{"compound": "La6Ag5In", "space_group": "Immm", "method": "ML-r2SCAN", "interband ε2 (1.25 eV)": 23.5}
{"compound": "La2Y4Pd8Au9", "space_group": "C2/m", "method": "ML-r2SCAN", "interband ε2 (1.25 eV)": 24.4}